Estimated by a model fitted to DFT

Formula & Functional & Remark & Result \\
\hline
I4/mmm Ba2ZrO4(110) on I4122 CdAs2(110) & estimated r2SCAN+rVV10 & - & work of separation per unit area 0.67 J m⁻² \\
dimolybdenum nitride (101) covered by erbium antimonide (100) & estimated r2SCAN+rVV10 & - & work of separation per unit area 2.8 J m⁻² \\
KLaTe$_2$(0001) covered by strontium chloride (111) & estimated r2SCAN+rVV10 & - & work of separation per unit area 0.21 J m⁻² \\
P-6m2 TaN(10-10) on Fm-3m Ag(110) & estimated r2SCAN+rVV10 & - & work of separation per unit area 1.53 J m⁻² \\
gallium phosphide (100) covered by Y$_3$TaO$_7$(010) & estimated r2SCAN+rVV10 & - & work of separation per unit area 1.01 J m⁻² \\
Rb$_2$CaH$_4$(001) covered by LaRh$_2$(111) & estimated r2SCAN+rVV10 & this method failed a lab check: work of separation & work of separation per unit area 0.89 J m⁻² \\
W(110) on MgB-ended MgB2(10−14) (aluminium diboride structure) & estimated r2SCAN+rVV10 & this method has passed no lab check, and failed one on pairs that react & interface separation energy 3.38 J m⁻² \\
Cmmm BiTi8O7(010) on Pn-3m Cu2O(111) & estimated r2SCAN+rVV10 & this method failed a lab check: work of separation & work of separation per unit area 1.66 J m⁻² \\